Output of a DFT surrogate for materials that may not exist:

ML-DFT (r2SCAN) run on a-Ta55Ni24La21 (remark: a learned potential made the glass) finished: formation energy = 0.09 eV/atom
ML-DFT (r2SCAN) run on MoPb on zirconia (remark: a learned potential made the glass; this method failed a lab check) finished: effective work function = 4.20 eV
ML-r2SCAN+rVV10 with HSE06 band edges run on Co2AlSi2 (11-20) contact on NdSF (001) (remark: this method failed a lab check; 4f levels left out) finished: electron Schottky barrier = -0.18 eV
ML-r2SCAN with hybrid band edges run on Si0.7Be0.3O1.7 deposited on 1L-MoSe2 (remark: a learned potential made the glass; this method failed a lab check) finished: CBO (Si0.7Be0.3O1.7 minus MoSe2) = 2.66 eV
ML-r2SCAN+U run on KMn3O6 in #15 finished: shear modulus = 35.4 GPa
ML-DFT (r2SCAN) run on A15 W, dilute Mn impurity finished: solution enthalpy referenced to the pure solute element = 0.48 eV
ML-r2SCAN+rVV10 run on amorphous Si57B33Zr10 oxide (remark: a learned potential made the glass) finished: formation energy = -2.90 eV/atom
ML-r2SCAN+rVV10 run on P213 CoSi(110) on I4/mmm BaO2(110), fit 2 (remark: this method failed a lab check) finished: work of separation W_sep = 1.46 J m⁻²
ML-DFT (r2SCAN) run on a-SiO2/a-HfO2 (oxide layer: 50% Gd + 50% Y) (remark: a learned potential made the glass; this method failed a lab check; the HfO2 is largely crystalline) finished: threshold voltage shift ΔVth = -0.425 V
ML-r2SCAN+rVV10 run on zinc fluoride (100) grown on MgPdF6 (01-12) (remark: this method failed a lab check) finished: work of separation W_sep = 0.82 J m⁻²
ML-HSE06 on a learned potential's paths run on Bi2CdS4 in R-3m, S migration by the vacancy mechanism, charge: 2, path: the easiest finished: diffusion energy barrier = 0.99 eV
ML-r2SCAN+rVV10 with HSE06 band edges run on HfIr3 (111) contact on calcium oxide (100) (remark: this method failed a lab check) finished: electron Schottky barrier = 2.19 eV